crystal & method & remark & electron barrier [eV] \\
\hline
VPt on Si(110) & ML-r2SCAN with HSE06 band edges & this method failed a lab check & 0.65 \\
Ca2N on ZnO(0001) & ML-r2SCAN with HSE06 band edges & this method failed a lab check & -0.43 \\
Ni2Ga3 on β-Ga2O3(100) & ML-r2SCAN with HSE06 band edges & this method failed a lab check & 0.41 \\
PtSn on BeTe(001) & ML-r2SCAN with HSE06 band edges & this method failed a lab check & 1.85 \\